Task: estimate the ML-HSE06 result for monoclinic Be2NiO3 [C2/m, no. 12].
Answer: electronic contribution to the dielectric constant 3.56

Q: What does ML-r2SCAN and r2SCAN+rVV10 give for orthorhombic Al6GePb3S14 [Pmm2, no. 25]?
A: The electronic contribution to the dielectric constant is 5.64.

Q: What does ML-HSE06 give for cubic NaCdF3 [Pm-3m, no. 221]?
A: The electronic contribution to the dielectric constant is 2.04.

Q: What does ML-r2SCAN give for tetragonal AgInSe2 [I-42d, no. 122]?
A: The ε∞ (r2SCAN) is 8.5.

Task: estimate the ML-r2SCAN result for Ni5Al6O14 [C2/m].
Answer: electronic contribution to the dielectric constant 3.77

Task: estimate the ML-r2SCAN0 result for Fr3ReO5 [P3121].
Answer: electronic contribution to the dielectric constant 2.88

Task: estimate the ML-r2SCANh result for monoclinic Hg2Mo2O7 [P2/c, no. 13].
Answer: electronic contribution to the dielectric constant 4.90

Task: estimate the ML-r2SCANh result for ZnAlAsSe [R3m].
Answer: electronic contribution to the dielectric constant 6.97

Task: estimate the ML-r2SCAN result for triclinic Sr2AgF6 [P-1, no. 2].
Answer: electronic contribution to the dielectric constant 2.66

Task: estimate the ML-HSE06 result for rhombohedral NbAl2ReO9 [R-3m, no. 166].
Answer: electronic contribution to the dielectric constant 3.48

Q: What does ML-r2SCAN and r2SCAN+rVV10 give for monoclinic H32C32SN2O6 [P21/c, no. 14]?
A: The electronic contribution to the dielectric constant is 2.93.

Task: estimate the ML-HSE06 result for monoclinic BaBeSiO4 [Cm, no. 8].
Answer: electronic contribution to the dielectric constant 2.80